Machine-learning estimates, not calculations

Q: What does ML-estimated HSE06 give for As on Ga's site next to F on N's site in wurtzite GaN (P63mc) (remark: shallow levels aren't counted)?
A: The (+2/0) CTL above the VBM is 2.54 eV.

Task: estimate the ML-predicted r²SCAN result for Mn interstitial migration in wurtzite aluminum nitride (charge state +2).
Answer: migration barrier 2.08 eV

Task: estimate the ML-estimated HSE06 result for interstitial Cl next to interstitial Cu in diamond cubic Si (Fd-3m) (remark: shallow levels aren't counted).
Answer: (+2/+1) CTL above the VBM 0.47 eV

Task: estimate the ML-HSE06 result for Mg on Hf's site next to interstitial O in HfO2 (Pca21).
Answer: binding energy Eb for EF = Ev + Eg/2 (positive means attraction) -0.19 eV

Task: estimate the estimated HSE06 result for F on O's site next to interstitial Cr in rutile GeO2 (P42/mnm).
Answer: binding energy Eb for (F_O-Crᵢ)⁺² from F_O⁺¹ + Crᵢ⁺¹ (positive means attraction) -0.25 eV

Task: estimate the ML-predicted HSE06 result for the Be-Mn pair (Be_Al–Mnᵢ) in alpha-alumina (remark: shallow levels aren't counted).
Answer: donor ionization energy (+1/0) 4.05 eV

Task: estimate the ML-predicted HSE06 result for the As-O pair (As_O–Oᵢ) in monoclinic zirconia (P2₁/c).
Answer: binding energy Eb for (As_O-Oᵢ)⁻¹ from As_O⁻¹ + Oᵢ⁰ (positive means attraction) 1.74 eV

Q: What does ML-HSE06 give for the Ga-Hf pair (Ga_As–Hf_Ga) in cubic gallium arsenide (remark: shallow levels aren't counted)?
A: The donor ionization energy (+1/0) is 1.19 eV.

Task: estimate the ML-predicted HSE06 result for the Al-C pair (Al_La–C_La) in A-type lanthanum oxide.
Answer: binding energy Eb for (Al_La-C_La)⁺² from Al_La⁺¹ + C_La⁺¹ (positive means attraction) 0.65 eV

Task: estimate the ML-predicted HSE06 result for Zr on Ga's site next to interstitial H in zinc-blende GaSb (F-43m).
Answer: binding energy Eb for (Zr_Ga-Hᵢ)⁺² from Zr_Ga⁺¹ + Hᵢ⁺¹ (positive means attraction) -0.07 eV

Q: What does ML-r²SCAN give for Zn interstitial migration in zircon-type ZrSiO₄ (charge state +2)?
A: The migration barrier is 0.07 eV.

Q: What does surrogate HSE06 give for the Cd-Na pair (Cd_Ga–Na_Ga) in β-gallium oxide?
A: The binding energy Eb for (Cd_Ga-Na_Ga)⁺¹ from Cd_Ga⁰ + Na_Ga⁺¹ (positive means attraction) is 0.71 eV.